Predictions of a model fitted to DFT for real and hypothetical materials (not simulated directly).

Task: estimate the ML-r2SCAN result for Ba3Lu2O7 (space group I4/mmm).
Answer: lowest plasmon energy 2 eV

Q: What does ML-r2SCAN+rVV10 give for Rb₂CeGe₂O₇ (space group C2)?
A: The splitting between the top valence band and the next same-spin band is 0.03 eV.

Q: What does ML-r2SCAN give for Ta₂Mo₃ (space group R-3m)?
A: The B/G is 2.4.

Q: What does ML-r2SCAN give for Ti₁₅Mo₆Al₇ (space group P2/m)?
A: The ε2 at 0.5 eV excluding the intraband (Drude) term is 78.